Machine-learning estimates for real and hypothetical materials

| crystal | functional | interface energy [J/m^2] |
|---|---|---|
| HfC/Ge (001) | ML-r2SCAN | 1.12 |
| ErZn12 on AlP(110) | ML-r2SCAN | 0.91 |